Machine-learning estimates, not calculations

- cubic BaTe(100)/orthorhombic NaAlF₄(010) junction: estimated r2SCAN+rVV10 work of separation 0.29 J m⁻²
- R-3m Sb(0001) on P4/mbm Mo3B2(110): estimated r2SCAN+rVV10 work of separation 2.52 J m⁻²
- rhombohedral RbSmS₂(0001)/hexagonal WS₂(0001) junction: estimated r2SCAN+rVV10 work of separation 0.22 J m⁻²
- tetragonal Nb₃Si(100)/tetragonal ZrO₂(001) junction: estimated r2SCAN+rVV10 (remark: this method failed a lab check: work of separation) work of separation 2.28 J m⁻²
- tetragonal MoO₂(101)/hexagonal Na₃P(0001) junction: estimated r2SCAN+rVV10 (remark: this method failed a lab check: work of separation) work of separation 0.96 J m⁻²
- cubic Cu₃Au(111)/cubic NbC(100) junction: estimated r2SCAN+rVV10 work of separation 2.11 J m⁻²
- cubic YH₂(111)/4H SiC(0001)B junction: estimated r2SCAN+rVV10 (remark: this method failed a lab check: work of separation) work of separation 2.97 J m⁻²
- P63/mmc BaNiO3(10-10) on P3121 AlPO4(0001): estimated r2SCAN+rVV10 work of separation 1.7 J m⁻²
- P63/mmc Er(10-10) on Fm-3m DyH2(110): estimated r2SCAN+rVV10 work of separation 1.78 J m⁻²
- In(101)/TiSi₂(001) (C54 type) interface: estimated r2SCAN+rVV10 (remark: this method has passed no lab check, and failed one on pairs that react) work of separation 1.67 J m⁻²
- trigonal SrMg₂Bi₂(0001)/cubic C(111) junction: estimated r2SCAN+rVV10 work of separation 1.73 J m⁻²
- P63/mmc Ti2InN(10-10) on Im-3m Fe(110): estimated r2SCAN+rVV10 work of separation 2.53 J m⁻²